Estimates for ideal, clean interfaces

| Crystal | Method | Remark | Work of separation [J/m²] |
|---|---|---|---|
| trigonal BaZnO₂(101̄0) covered by fcc Au(100) | ML-r²SCAN+rVV10 | this method failed a lab check: work of separation | 1.2 |
| cubic PtAl(110) covered by cubic NiAl(110) | ML-r²SCAN+rVV10 | - | 3.1 |
| tetragonal SrGa₄(112) covered by orthorhombic YGe₃(010) | ML-r²SCAN+rVV10 | - | 1.6 |
| triclinic Te₃SeO₈(001) covered by tetragonal ZnF₂(100) | ML-r²SCAN+rVV10 | - | 0.4 |
| C2/c Ta2O5(110) on P21/c LaTaO4(011) | ML-r²SCAN+rVV10 | - | 1.2 |
| tetragonal BaMoO₄(001) covered by η′-Cu₆Sn₅(110) | ML-r²SCAN+rVV10 | this method failed a lab check: work of separation | 0.6 |
| hexagonal Ta₂AlC(0001) covered by fluorite-type DyH₂(111) | ML-r²SCAN+rVV10 | - | 2.7 |
| cubic LiI(110) covered by spinel ZnRh₂O₄(110) | ML-r²SCAN+rVV10 | - | 1.5 |
| B₂₇-TiB(101) covered by fcc Au(111) | ML-r²SCAN+rVV10 | - | 4.2 |
| tetragonal TaO₂(110) covered by AlB2-type YSi₂(101̄0) | ML-r²SCAN+rVV10 | - | 1.3 |
| VSi-terminated V₃Si(001) (A15 structure)–Pb(111) interface | ML-r²SCAN+rVV10 | this method has passed no lab check, and failed one on pairs that react | 2.1 |
| Fd-3m LaRh2(100) on Pm-3m Cu3Au(110) | ML-r²SCAN+rVV10 | - | 3 |
| orthorhombic Pd₃Te₂(010) covered by cubic LaZn(110) | ML-r²SCAN+rVV10 | - | 2.3 |
| hexagonal Ti₂AlC(0001) covered by orthorhombic V₃B₄(001) | ML-r²SCAN+rVV10 | - | 4.4 |
| Fd-3m LuIr2(110) on R-3c TeO3(01-12) | ML-r²SCAN+rVV10 | this method failed a lab check: work of separation | 4.9 |
| WSi₂(101) (molybdenum disilicide structure)–Nb(110) interface | ML-r²SCAN+rVV10 | this method has passed no lab check, and failed one on pairs that react | 4.2 |